At the ML-r2SCAN level, the (111) surface of TaV5 in P-1 shows a surface formation energy of 2.69 J/m^2.
At the ML-r2SCAN level, crystalline TaHfC2 on amorphous HfO2 (remark: a learned potential made the glass) shows an ideal work of separation with unrelaxed surfaces of 2.03 J/m^2.
At the ML-r2SCAN level, amorphous Co49B25Ca26 (remark: a learned potential made the glass) shows a ρ of 4.68 g/cm3.
According to ML-r2SCAN+rVV10 with HSE06 band edges, the SrSb₂O₆(101̄1)/AgScO₂(011̄2) heterojunction, lattice match 4 has a VBO (SrSb₂O₆ − AgScO₂) of -2.01 eV.